* AgCoNiF6 (P312, #149): ML-r²SCAN+U ab-plane effective electron mass 12.1 m_0
* YCu3F6 (R-3c, #167): ML-r²SCAN ab-plane effective electron mass 0.68 m_0
* Rb2NaPdF6 (I4/mmm, #139): ML-r²SCAN ab-plane effective electron mass 4.1 m_0
* CeAgSeS (R-3m, #166): ML-r²SCAN+rVV10 ab-plane effective electron mass 3.9 m_0
* Fr2OsCl4F2 (I4/mmm, #139): ML-r²SCAN+rVV10 ab-plane effective electron mass 33 m_0
* RbCaV3O9 (P-6c2, #188): ML-r²SCAN ab-plane effective electron mass 9.8 m_0
* AgMg2GaSe4 (I-42m): ML-r²SCAN ab-plane effective electron mass 0.187 m_0
* Ra4PtS6 (R-3c, #167): ML-r²SCAN ab-plane effective electron mass 2.45 m_0
* Ca2GaO3Br (P4/nmm): ML-r²SCAN+U+rVV10 ab-plane effective electron mass 0.36 m_0
* Ga2S5 (I4/m): ML-r²SCAN+rVV10 ab-plane effective electron mass 0.41 m_0
* LiFe2BS4 (I-4): ML-r²SCAN ab-plane effective electron mass 3.0 m_0
* Gd2O2Se (I4/mmm, #139): ML-r²SCAN ab-plane effective electron mass 1.81 m_0
* CdGe2I6 (P-31m): ML-r²SCAN+rVV10 ab-plane effective electron mass 0.33 m_0
* ZrNF (R-3m): ML-r²SCAN ab-plane effective electron mass 0.79 m_0
* RaSrTe2O8 (I-4m2, #119): ML-r²SCAN ab-plane effective electron mass 0.59 m_0
* Ba3ScInS6 (R-3c, #167): ML-r²SCAN+rVV10 ab-plane effective electron mass 1.75 m_0
* Li4NI (R-3m, #166): ML-r²SCAN ab-plane effective electron mass 0.41 m_0
* ordered Rb0.5K0.5Cl (P4/nmm, #129): ML-r²SCAN+rVV10 ab-plane effective electron mass 0.44 m_0
* RbScNb2O7 (P4/mmm): ML-r²SCAN ab-plane effective electron mass 0.48 m_0
* LaIrSbO6 (P312, #149): ML-r²SCAN ab-plane effective electron mass 7.3 m_0
* SrPd(BO3)2 (R-3): ML-r²SCAN ab-plane effective electron mass 2.78 m_0
* CaBCoO4 (I4mm, #107): ML-r²SCAN+U ab-plane effective electron mass 1.50 m_0
* GaSiAsSe (P3m1): ML-r²SCAN+rVV10 ab-plane effective electron mass 0.36 m_0
* LaAgMo2O8 (P-3m1, #164): ML-r²SCAN+U ab-plane effective electron mass 2.09 m_0
* Hf3GeO8 (I-42m, #121): ML-r²SCAN ab-plane effective electron mass 1.61 m_0
* MnPbTiO6 (P-31c, #163): ML-r²SCAN+U ab-plane effective electron mass 0.68 m_0
* Lu2YO3(OH)Se (R-3m, #166): ML-r²SCAN ab-plane effective electron mass 0.68 m_0
* KNa2YBr6 (R3, #146): ML-r²SCAN+rVV10 ab-plane effective electron mass 9.9 m_0
* Rb2VOF5 (I4mm, #107): ML-r²SCAN+U ab-plane effective electron mass 26.6 m_0
* MgHgBi2Pt4O13 (P6_3/m, #176): ML-r²SCAN ab-plane effective electron mass 1.64 m_0
* ordered Ba0.5Sr0.5MoO4 (I-4m2, #119): ML-r²SCAN ab-plane effective electron mass 1.29 m_0
* SrMnSn (P4/nmm, #129): ML-r²SCAN ab-plane effective electron mass 0.36 m_0